Estimated by a model fitted to DFT

estimated r2SCAN+rVV10 predicts that ZrIr$_3$ (100)/MgAu (110) has a W$_{sep}$ of 3.31 J m⁻².